Formula, Space group, System, Functional, Remark, Result
Hf3Nb9Re4Bi6Sb4, P21/m, -, ML-DFT-r2SCAN, -, energy of formation -0.27 eV/atom
NaInGa2Sb2Te8, "P1, No. 1", -, ML-DD-RSH-CAM with spin-orbit coupling, -, predicted band gap 1.14 eV
LaCr3O6, "C2/m, No. 12", "neutral La vacancy defect, μ_La at the La-rich limit", ML-r2SCAN+U, -, defect formation energy 10.75 eV
Au2Ag4InSn3, "P4/mbm, No. 127", -, ML-DFT-r2SCAN, -, predicted band gap 0.00 eV
(1 0 1)-oriented MgCu2O3 surface, "Immm, No. 71", from the bulk band edges, ML-r2SCAN+U, -, ionization energy 4.72 eV
amorphous Al59S41 oxynitride with 39% N, -, -, an ML model of a learned potential, -, density 3.16 g/cm³
AlMg, "Cmcm, No. 63", -, ML-DFT-PBEsol, -, shear modulus 25.8 GPa
ZnF2(100) (rutile structure) covered by Ir(001), -, -, ML-r2SCAN+rVV10, this method failed a lab check, work of separation 0.92 J/m²
(3-2-12)-oriented Nb6C7 surface, "R-3, No. 148", -, ML-DFT-PBEsol, -, surface energy 1.67 J/m2
ThNi2Al, Fm-3m, -, ML-DFT-r2SCAN, -, bulk modulus 124 GPa
(0 1 0)-oriented Ca8V3W4O23 surface, "Pca2_1, No. 29", -, ML-DFT-r2SCAN, -, surface energy 1.21 J/m2
TiPt5Be4, P4/mmm, (111) surface, ML-DFT-r2SCAN, -, surface energy 2.09 J/m2
Ce4RuPt7, R-3m, -, ML-DFT-r2SCAN, -, predicted band gap 0.00 eV
C7H11NO4S, "P-1, No. 2", -, ML-DFT-r2SCAN, -, electronic permittivity by r2SCAN 2.64
ThZnPN, "P4/nmm, No. 129", "neutral N vacancy defect, μ_N at the N-rich limit", ML-DFT-r2SCAN, -, defect formation energy 3.52 eV
ZnSn2O5, "Cmcm, No. 63", Ni dopant on a Sn site, ML-DFT-HSE06, further charges may be stable, transition level above valence band (0/-1) 1.03 eV